Every entry in this file is a machine-learned estimate of what the listed functional would return, not a calculated or measured result. Some random noise has been added.

We consider interstitial vanadium with a single Br atom replacing O as its nearest neighbour in TiO2 (I41/amd), for which the estimated HSE06 neutral binding energy (referenced to the two isolated neutral defects, positive if pairing is favoured) is -0.7 eV.
Estimated HSE06 neutral binding energy (referenced to the two isolated neutral defects, positive if pairing is favoured) for substitutional Y on the C site immediately neighbouring O at an interstitial site in diamond: about 3.1 eV.
For In at a site normally held by Si placed at the HfRh-on-Si(111) interface (remark: an idealized interface), estimated r2SCAN gives the dopant segregation energy (best interface site relative to the semiconductor interior, negative if the interface is preferred) as about -1.44 eV.
For a system consisting of one Te atom in place of a host As atom and substitutional Mg on the Al site in adjacent positions in the AlAs lattice (remark: all defects neutral), the estimated HSE06 pairwise binding energy is 2.9 eV.
Estimated HSE06 predicts the pair binding energy (neutral charge states, negative if unbound) for the first-neighbour pair formed by C on the Hf sublattice and a single Ta atom replacing Hf in HfZrO4 to be 0.81 eV.
With estimated HSE06, the pair binding strength (energy by which the neutral pair lies below its separate neutral constituents) for the 1NN complex of a single Ga atom replacing Si with an extra Hf atom between lattice sites in SiGe, ordered as zinc blende (the real alloy is random) is about 1.5 eV.
The estimated HSE06 value of the complex binding energy (sum of the two neutral formation energies minus that of the neutral pair) for a complex of B substituting for W and an interstitial W atom at nearest-neighbour separation in bulk 2H-WSe2 is 5.0 eV.
The table lists the estimated r2SCAN minimum segregation energy (interface minus semiconductor interior, at the most favourable site) for Sb (arsenic type) on Si(001) with the P-on-Si substitution at the interface (remark: an idealized interface) as about -0.5 eV.
We consider the Hf interstitial at an interface site in the NbIr/Si(001) stack (remark: an idealized interface), for which the estimated r2SCAN segregation energy (best interface site versus semiconductor bulk, negative values favour pile-up) is -3.6 eV.
The estimated r2SCAN result for the segregation energy per atom (most stable interface position minus a position inside the semiconductor) of the Te_Si substitutional defect at the buried interface of Zr5Pb3-covered Si(001) (remark: an idealized interface) is -2.1 eV.
The entry for the Se_Ge substitutional defect at the interface that Ge(110) forms with LaSi (remark: an idealized interface) records the estimated r2SCAN best-site segregation energy (interface minus semiconductor interior) as -3.1 eV.
